ML-r²SCAN shifted to the HSE06 gap predicts that CuHPO3·2H2O (space group P212121) has a limiting efficiency of a 0.5-micrometre-thick solar cell based on the direct absorption spectrum of 0.0 %.
ML-r²SCAN shifted to the HSE06 gap predicts that C15H16N2O6 (space group P21) has a limiting efficiency of a 0.5-micrometre-thick solar cell based on the direct absorption spectrum of 0.2 %.
ML-r²SCAN+rVV10 shifted to the HSE06 gap gives Rb3Ca3Nb3Te4S8 (space group P21/m) a limiting efficiency of a 0.5-micrometre-thick solar cell based on the direct absorption spectrum of 21.9 %.
ML-r²SCAN+rVV10 shifted to the HSE06 gap predicts that PbTl2I4 (space group C2/m) has a limiting efficiency of a 0.5-micrometre-thick solar cell based on the direct absorption spectrum of 8.1 %.